Q: What does ML-r2SCAN give for CdCu₄Sn₂HgS₈ in I-4?
A: The r2SCAN-calculated ε_inf is 11.

Q: What does ML-r2SCAN with HSE06 band edges give for a Ni dopant on a Cu site in CdCuHgSbS₄ in Pmn2₁ (at the allowed chemical potentials that minimize its formation energy) (remark: further charges may be stable)?
A: The midgap formation energy is 0.5 eV.

Q: What does ML-r2SCAN+rVV10 with HSE06 band edges give for P63/mmc Ti(10-11) on Pm-3m ScF3(110), fit 3 (remark: this method failed a lab check)?
A: The barrier height ΦBn is 1.7 eV.

Q: What does ML-r2SCAN give for titanium dissolved at low concentration in zirconium (Zr) in P6/mmm?
A: The solution energy relative to the elemental solute is 0.3 eV.

Task: estimate the ML-HSE06 result for Sc₆Sn₃P₂O₁₆ in Cm.
Answer: estimated bandgap energy 3.3 eV

Q: What does ML-r2SCAN give for a crystalline TiTlC₂ gate electrode on amorphous ZrO₂ (remark: a learned potential made the glass)?
A: The unrelaxed work of separation is 1.8 J/m2.

Q: What does ML-r2SCAN give for CuTiWSe₄ in Imma?
A: The estimated bandgap energy is 0.0 eV.

Task: estimate the ML-DD-RSH-CAM result for Pd on As's site in MgZnSn2As4 in I-4 (remark: further charges may be stable).
Answer: transition level ε(-/0) measured from the VBM 0.7 eV